# Values estimated by a neural network for possibly hypothetical materials (not first-principles results)

ML-r2SCAN+rVV10 run on Cs3Y2I9 (space group P63/mmc) finished: formation energy per atom including spin-orbit coupling = -1.70 eV atom⁻¹
ML-r2SCAN run on Sr2CaCu3N3 (space group P4_2/mmc) finished: formation energy per atom including spin-orbit coupling = -0.54 eV atom⁻¹
ML-r2SCAN run on V13CuPt2Rh3 (space group I4_1md) finished: formation energy per atom including spin-orbit coupling = -0.32 eV atom⁻¹
ML-r2SCAN run on In4CuTeO6 (space group P-1) finished: formation energy per atom including spin-orbit coupling = -1.33 eV atom⁻¹